Estimated by a model fitted to DFT

L12 VIr₃ (100)/tetragonal TiAl (110) stack
functional: ML-estimated r2SCAN+rVV10
work of interfacial separation: 5.27 J/m²

hexagonal Ti (10-10)/tetragonal TaAs (001) stack
functional: ML-estimated r2SCAN+rVV10
work of interfacial separation: 4.88 J/m²